Estimates, from a fitted model

# ML-estimated bandgap [eV]; ML-estimated melting point T_m [K]
Er0.98B0.02H3, 2.44, 1322
Eu2PbNiO6, 1.66, 1691
RbHfTl3As4S10, 1.84, 841
NaAg4S4, 1.27, 850
FAgTe3, 1.09, 662
K10Hg4Si4S17, 2.83, 998
Al0.34Fe0.076Ga1.444In0.14O3 (C2/m), 4.15, 1873
NaSc(SO3)2, 5.65, 1030
BeF3Li, 11.67, 711
RbFe0.9Tl0.1Se2, 0.96, 1041
Na6Sn2O7, 3.61, 1420
Yb0.1Y0.9N, 1.79, 2750
BaTlBS4, 2.66, 999
Dy2MnZnO6, 2.24, 1857
Rb2Zr7S15, 1.92, 1672
Ba1.724H2.447Br0.02Cl0.98, 3.19, 1097
Sr2CaSe3, 3.82, 2122
SnH5CI2.5Br0.5N2, 1.69, 532
ordered Ca0.5Sr2.5GaSe4F, 2.81, 1444
SnTe0.8S0.2, 0.32, 966
Ba1.704Pb0.06H2.529I, 2.70, 1076
Sr2LiSnHO4, 3.36, 1227
Eu2ZnSi2O7, 3.00, 1749
Nb0.5Ta0.5O2, 0.47, 2202
Cs4TiS4, 3.02, 1092
RbTiSe2, 0.89, 1463
Ge0.1Sn0.9Sb4Te7, 0.34, 814
AgBSe2, 2.78, 929
Cs2SnF6, 7.80, 921
Cd0.54Zn0.46S0.5Se0.5, 2.42, 1519
As0.6SbP0.4Se3 (Pnma, No. 62), 1.36, 752
Rb2CdGe3Se8, 2.24, 889